Crystal; Symmetry; Case; Functional; Remark; Result
glassy Bi₂O₃–Ta₂O₅ (59 mol% Bi₂O₃, 41 mol% Ta₂O₅); -; -; ML-r²SCAN; a learned potential made the glass; static relative permittivity εr 26.4
Re impurity in Mo at T = 750 K; -; -; ML-r²SCAN; -; Gibbs free energy of grain boundary segregation -0.28 eV
amorphous SiO2/HfO2 with an oxide layer of 75% Sm and 25% Ba; -; -; ML-r²SCAN; "a learned potential made the glass; this method failed a lab check; the HfO2 is largely crystalline"; threshold-voltage change (ΔVTH) -0.791 V
C₁₆H₃₈N₄O₄; P1̄, triclinic; -; ML-HSE06; -; estimated E_gap 6.75 eV
EuCe₃O₄Cl₄; Pmm2, orthorhombic; -; ML-HSE06; -; estimated E_gap 0.49 eV
LiNaSeO₄; I4̄, tetragonal; -; ML-r²SCAN; -; electron effective mass 0.67 mₑ
glassy B₂₁C₁₄Te₃₇H₂₈ (at.%, mass density 2.488 g cm⁻³); -; -; ML-r2SCAN+rVV10; a learned potential made the glass; elastic modulus (E) 77 GPa
Mg-Ga-Al compound Mg₁₄GaAl; Amm2, orthorhombic; Al and Ga on each other's sites, charge: 0; ML-r²SCAN; -; defect formation energy E_form of a closely spaced antisite pair -0.15 eV
Rh₂Sn₂V₂Sc₃Hf; P4/mbm, tetragonal; -; ML-r²SCAN; -; B0 113 GPa
K2Fe2VO5(PO4); C2/m; -; ML-r2SCAN+U; -; shear modulus 32.2 GPa
orthorhombic SrCaSn(100) deposited on rhombohedral CaPdF₆(112̄0); -; -; ML-r2SCAN+rVV10; this method failed a lab check; work of separation (WoS) 4.50 J/m^2
glassy Nb₇₅Ga₁₄N₁₁ (at.%, mass density 2.320 g cm⁻³); -; -; ML-r2SCAN+rVV10; a learned potential made the glass; elastic modulus (E) 154 GPa
Sr-Cu-Bi compound Sr₃Cu₄Bi₄; Immm, orthorhombic; neutral vacant Sr site (Va_{Sr}), Sr-rich growth conditions; ML-r²SCAN; -; defect formation enthalpy ΔHf 2.64 eV
Rh₂Sn₄Ti₂Se₁₂O₃; P1̄, triclinic; -; ML-r²SCAN; -; electronic contribution to the dielectric constant 10.7
glassy Si₀.₈₉Mg₀.₁₁O₁.₆₅N₀.₁₆; -; -; ML-r2SCAN+rVV10; a learned potential made the glass; volumetric mass density 2.40 g/cm^3
Cs₁₆Hf₃Th₉S₃₂ (cesium hafnium thorium sulfide); R3̄m, rhombohedral; -; ML-r2SCAN+rVV10; -; electron effective mass 1.15 mₑ
Zr-Co-Ga compound Zr₂CoGa₃; P6₃/mmc, hexagonal; -; ML-r²SCAN; -; shear modulus 85 GPa
RbK₃Br₄ (rubidium potassium bromide); Cmmm, orthorhombic; -; ML-r2SCAN+rVV10; -; B0 16.6 GPa
NaSbO₃/LaScO₃ heterostructure on a (001) Sr₀.₅Ca₀.₅TiO₃ substrate; -; -; an ML model of a dielectric-dependent hybrid + spin-orbit coupling; this method failed a lab check; electron barrier from NaSbO₃ into LaScO₃ 3.52 eV
TaSi₂(101̄1) (C40 type) covered by Co(0001); -; -; ML-r2SCAN+rVV10; this method failed a lab check; interfacial cleavage energy 3.93 J/m^2
In28Au3AlO48; P-1; -; ML-r²SCAN; -; estimated E_gap 1.53 eV
Ra3LaH9; P3m1; -; ML-r²SCAN; -; shear modulus 18.3 GPa
Fe(100)/single-layer PbI₂ junction; -; -; ML-r2SCAN+rVV10 with HSE06 band edges; this method failed a lab check; electron Schottky barrier 0.39 eV
CMn7O12; Im-3; neutral O vacancy, O-rich; ML-r²SCAN; -; defect formation enthalpy ΔHf 3.36 eV
GaAsS₄; P2₁/c, monoclinic; -; ML-r2SCAN+rVV10; -; electron effective mass 1.03 mₑ
BeN₆F₅; Pnma, orthorhombic; vacant F site (Va_{F}); ML-DD-RSH-CAM; further charges may be stable; trap level Et − Ev (+/0) 4.56 eV
Cu₃Au(111)/single-layer SnO junction; -; -; ML-r2SCAN+rVV10; -; energy per unit area to separate the interface into unrelaxed slabs 1.19 J/m^2
Pr2Ir3Al; R-3m; -; ML-PBEsol; -; shear modulus 60 GPa
VRuScO₆ (vanadium ruthenium scandium oxide); P4₂nm, tetragonal; (100)-oriented surface; ML-r²SCAN; -; surface energy 0.98 J/m^2
Cd₂YNaTe₂Se₂; P3̄m1, trigonal; for T = 300 K; ML-r2SCAN+rVV10; -; lattice contribution to thermal conductivity in the isotopically pure limit 1.74 W m⁻¹ K⁻¹
TaSi₂–4H-SiC(0001̄) interface; -; -; ML-r2SCAN with HSE06 band edges; this method failed a lab check; electron Schottky barrier 1.40 eV
tetragonal LuPO₄(100) on top of cubic SrSe(100); -; -; ML-r2SCAN+rVV10 with HSE06 band edges; -; hole barrier from LuPO₄ into SrSe -3.42 eV